TiTa2NbC4 in P2/m, No. 10 by ML-r²SCAN → bare plasma frequency ωpl 6.6 eV
Ca4CoPdP2 in Pm, No. 6 by ML-r²SCAN → bare plasma frequency ωpl 1.5 eV
Ba19Ge3PN7 in P63/mmc, No. 194 by ML-r2SCAN+rVV10 → bare plasma frequency ωpl 1.0 eV
Y2Cu2Ga3 in C2/m, No. 12 by ML-r²SCAN → bare plasma frequency ωpl 4.1 eV
Ta3W6Mo in P21/m, No. 11 by ML-r²SCAN → bare plasma frequency ωpl 6.0 eV
MgBAs in I-42m, No. 121 by ML-r²SCAN → bare plasma frequency ωpl 1.7 eV
NaPu2Cl8 in C2/m, No. 12 by ML-r2SCAN+rVV10 → bare plasma frequency ωpl 0.4 eV
Ba2Sr3LaVNiTe11 in P4/mmm, No. 123 by ML-r2SCAN+rVV10 → bare plasma frequency ωpl 3.5 eV
ordered Ba0.25Sr0.75Mg2 in P3m1, No. 156 by ML-r²SCAN → bare plasma frequency ωpl 3.1 eV
Sc12Fe2NiTe11 in C2/m by ML-r2SCAN+rVV10 → bare plasma frequency ωpl 1.0 eV
Sr2Au3Al in Pmm2 by ML-r²SCAN → bare plasma frequency ωpl 4.8 eV
LaIn3Cu4 in R-3m, No. 166 by ML-r2SCAN+rVV10 → bare plasma frequency ωpl 5.0 eV
TiMn2Rh3 in Cmmm, No. 65 by ML-r²SCAN → bare plasma frequency ωpl 3.3 eV
Ba4Al3Sn5 in R-3m by ML-r²SCAN → bare plasma frequency ωpl 2.4 eV
InRh2P in Pnma by ML-r²SCAN → bare plasma frequency ωpl 3.3 eV
Ba2Pd4Al3 in Cmce, No. 64 by ML-r²SCAN → bare plasma frequency ωpl 2.9 eV